A fitted model's guesses for possibly hypothetical materials (not calculations)

Task: estimate the ML-DFT (r2SCAN) result for Cd1 K1 Li1 O2 (space group C2/m) (remark: without LO-TO splitting).
Answer: highest optical phonon frequency at Γ 563 cm^-1